{"compound": "Pnma Rb2ZnCl4(011) on Fd-3m Si(100), fit 3", "method": "ML-r²SCAN+rVV10", "interface dipole potential step ΔV [eV]": -1.35}
{"compound": "C2/c SrAl4O7(001) on I41/amd TiO2(112), fit 2", "method": "ML-r²SCAN+rVV10", "interface dipole potential step ΔV [eV]": -0.99}
{"compound": "monoclinic SrNb2O6 (010) covered by bcc Nb (110)", "method": "ML-r²SCAN+rVV10", "interface dipole potential step ΔV [eV]": 1.05}
{"compound": "cubic CaTe (100) covered by cubic Sc4C3 (110)", "method": "ML-r²SCAN+rVV10", "interface dipole potential step ΔV [eV]": -0.15}
{"compound": "trigonal La2O3 (0001) covered by monoclinic Ta2O5 (111)", "method": "ML-r²SCAN+rVV10", "interface dipole potential step ΔV [eV]": 1.37}
{"compound": "trigonal Se (10-10) covered by bcc Ta (110)", "method": "ML-r²SCAN+rVV10", "interface dipole potential step ΔV [eV]": -0.13}
{"compound": "tetragonal Pr2O2Te (103) covered by tetragonal YPO4 (100)", "method": "ML-r²SCAN+rVV10", "interface dipole potential step ΔV [eV]": 0.56}
{"compound": "c-BN (110) covered by hexagonal CdSe (10-10)", "method": "ML-r²SCAN+rVV10", "interface dipole potential step ΔV [eV]": -0.16}
{"compound": "Fm-3m Ag(110) on Pm-3m KMnF3(110), fit 2", "method": "ML-r²SCAN+rVV10", "interface dipole potential step ΔV [eV]": -0.05}
{"compound": "perovskite GdScO3 (001) covered by orthorhombic Bi2GeO5 (110)", "method": "ML-r²SCAN+rVV10", "interface dipole potential step ΔV [eV]": -1.02}
{"compound": "cubic Ge (100) covered by tetragonal CdSiAs2 (101)", "method": "ML-r²SCAN+rVV10", "interface dipole potential step ΔV [eV]": -0.15}
{"compound": "Fd-3m C(111) on Fm-3m ScN(100)", "method": "ML-r²SCAN+rVV10", "interface dipole potential step ΔV [eV]": 2.18}
{"compound": "cubic RuSi (100) covered by cubic TiW (100) [bcc (100)]", "method": "ML-r²SCAN+rVV10", "interface dipole potential step ΔV [eV]": -0.83}
{"compound": "tetragonal BaSrTi2O6 (110) [perovskite (100)] covered by fcc Pd (110)", "method": "ML-r²SCAN+rVV10", "interface dipole potential step ΔV [eV]": 0.33}
{"compound": "tetragonal InGaSb2 (001) [zincblende (100)] covered by trigonal MgBr2 (0001), fit 2", "method": "ML-r²SCAN+rVV10", "interface dipole potential step ΔV [eV]": -0.26}
{"compound": "orthorhombic KO (010) covered by tetragonal Bi2OS2 (001), fit 3", "method": "ML-r²SCAN+rVV10", "interface dipole potential step ΔV [eV]": 1.76}
{"compound": "C2/m HgCdO2(11-1) on R-3c Al2O3(0001), fit 3", "method": "ML-r²SCAN+rVV10", "interface dipole potential step ΔV [eV]": -0.72}
{"compound": "Fm-3m TbAs(100) on Pm-3m BaSnO3(100)", "method": "ML-r²SCAN+rVV10", "interface dipole potential step ΔV [eV]": 0.18}
{"compound": "orthorhombic P2O5 (100) covered by monoclinic ScTaO4 (110)", "method": "ML-r²SCAN+rVV10", "interface dipole potential step ΔV [eV]": 0.50}
{"compound": "Fddd SrN6(001) on R-3m Cs2O(0001)", "method": "ML-r²SCAN+rVV10", "interface dipole potential step ΔV [eV]": 1.63}
{"compound": "Fm-3m CaO(100) on Fddd RuAl2(001)", "method": "ML-r²SCAN+rVV10", "interface dipole potential step ΔV [eV]": -2.91}
{"compound": "cubic BaSnO3 (110) covered by CrB-type NiB (010)", "method": "ML-r²SCAN+rVV10", "interface dipole potential step ΔV [eV]": 0.35}
{"compound": "cubic ZnSe2 (100) covered by orthorhombic YCuS2 (100)", "method": "ML-r²SCAN+rVV10", "interface dipole potential step ΔV [eV]": 0.27}
{"compound": "rock-salt MgO (100) covered by cubic BeSe (100)", "method": "ML-r²SCAN+rVV10", "interface dipole potential step ΔV [eV]": 2.37}
{"compound": "tetragonal NaMgAs (001) covered by hexagonal C (0001)", "method": "ML-r²SCAN+rVV10", "interface dipole potential step ΔV [eV]": 0.85}
{"compound": "hexagonal K3Sb (0001) covered by hexagonal MoS2 (0001)", "method": "ML-r²SCAN+rVV10", "interface dipole potential step ΔV [eV]": 2.34}
{"compound": "monoclinic Lu2WO6 (001) covered by tetragonal AlInAs2 (100) [zincblende (110)]", "method": "ML-r²SCAN+rVV10", "interface dipole potential step ΔV [eV]": 1.06}
{"compound": "Fm-3m La(100) on Pnma Sb2Se3(100)", "method": "ML-r²SCAN+rVV10", "interface dipole potential step ΔV [eV]": -1.66}
{"compound": "trigonal La2O3 (0001) covered by cubic BaO (100)", "method": "ML-r²SCAN+rVV10", "interface dipole potential step ΔV [eV]": -1.32}
{"compound": "Fm-3m LiCl(100) on Pnma PrScO3(101), fit 3", "method": "ML-r²SCAN+rVV10", "interface dipole potential step ΔV [eV]": 1.24}
{"compound": "tetragonal SnO (001) covered by orthorhombic CaBr2 (110)", "method": "ML-r²SCAN+rVV10", "interface dipole potential step ΔV [eV]": 0.57}
{"compound": "tetragonal Ba2ZrO4 (001) covered by cubic GeTe (110)", "method": "ML-r²SCAN+rVV10", "interface dipole potential step ΔV [eV]": 2.51}